cubic Ir1 Pt1 Zr2 [Fm-3m, cubic], (110) surface
functional: ML-DFT-r2SCAN
work function: 3.8 eV

Rb3NaCr2O8 [P-3m1]
functional: ML-DFT-r2SCAN
static dielectric constant: 8

LaPd5 on a GaAs(001) substrate
functional: ML-r2SCAN with HSE06 band edges
remark: this method failed a lab check
electron barrier: 0.7 eV

tetragonal Cu4 Ni1 [I4/m, tetragonal]
functional: ML-DFT-r2SCAN
bulk modulus: 176 GPa